orthorhombic Gd9Ni3SeO4 in Pmm2 / ML-DFT-r2SCAN / interband imaginary permittivity ε″ at 1.25 eV 18.0
orthorhombic Bi2S3(100)/tetragonal TmOI(001) heterointerface / ML-r2SCAN+rVV10 with HSE06 band edges (remark: 4f levels left out) / ΔEc (Bi2S3 relative to TmOI) -1.77 eV